The numbers that follow are not calculations or measurements: all are machine-learned estimates of what the specified method would give. Some random noise has been added.

The surrogate r2SCAN segregation energy (best interface site versus semiconductor bulk, negative values favour pile-up) for one Zr atom in an interstitial position in the interfacial region of amorphous Sn0.6Zn0.4O1.6/Si(001) (remark: an idealized interface; a learned potential made the glass) is about -3.4 eV.
When Si occupying one Ge site at the interface of Ge(111) with an overlayer of Ag (fcc) (remark: an idealized interface) is treated with surrogate r2SCAN, the segregation energy per atom (most stable interface position minus a position inside the semiconductor) is 0.2 eV.
Evaluating the dopant segregation energy (positive if the dopant prefers the semiconductor interior to every interface site) for the S_i defect at the boundary between SiGe(001) and a film of Pd3P (relaxed from COD 1539070) (remark: an idealized interface) with surrogate r2SCAN gives -3.0 eV.
When a single Fe interstitial at the boundary between SiGe(001) and a film of YSi (remark: an idealized interface) is treated with surrogate r2SCAN, the dopant segregation energy (best interface site relative to the semiconductor interior, negative if the interface is preferred) is -2.5 eV.
Surrogate r2SCAN puts the segregation energy (energy change on moving the dopant from inside the semiconductor to its most stable interface site) for a substitutional B atom where CaSi (CrB type) meets SiGe(001) (remark: an idealized interface) at about -0.28 eV.
The short answer is that the surrogate r2SCAN segregation energy (dopant energy at the best interface site minus that inside the semiconductor) for substitutional N at the interface of SiGe(001) with an overlayer of Re (remark: an idealized interface) is -3.2 eV.
Checked the surrogate r2SCAN energy of segregation (dopant at the optimal interface site minus dopant in the semiconductor) for a single Ru interstitial sitting between the CuSe2 film and the Si(001) surface (remark: an idealized interface) and got -0.79 eV.
Within surrogate r2SCAN, the segregation energy (minimum dopant energy over interface sites minus its energy within the semiconductor) for a single O interstitial at the interface of Si(001) with an overlayer of alpha-FeSi2 (remark: an idealized interface) comes to -0.5 eV.
The surrogate r2SCAN data give the segregation energy (energy change on moving the dopant from inside the semiconductor to its most stable interface site) for an interstitial Sc atom in the interfacial region of NiZn/Si(001) (remark: an idealized interface) as -3.03 eV.
This section concerns an interface between Y3Si5 and Ge(001) containing Pd at an interstitial site (remark: an idealized interface), whose dopant segregation energy (positive if the dopant prefers the semiconductor interior to every interface site) in surrogate r2SCAN is -3.3 eV.
At the surrogate r2SCAN level, the bulk-to-interface transfer energy (dopant energy at the best interface site minus that in the semiconductor) for the Te_Si substitutional defect placed at the Os (hcp)-on-Si(001) interface (remark: an idealized interface) is -2.6 eV.
Q: What is the surrogate r2SCAN dopant segregation energy for interstitial Pt at the interface between Rh2Sb and Si(001) (remark: an idealized interface)? A: -2.0 eV.
Evaluating the interface segregation energy for the Mo_i defect placed at the HfGe2-on-Si(110) interface (remark: an idealized interface) with surrogate r2SCAN gives -1.6 eV.
[surrogate r2SCAN] The segregation energy (final minus initial energy as the dopant leaves the semiconductor interior for the best interface site) for the Zr interstitial at an interface site in the Zn/Si(111) stack (remark: an idealized interface) is -2.3 eV.
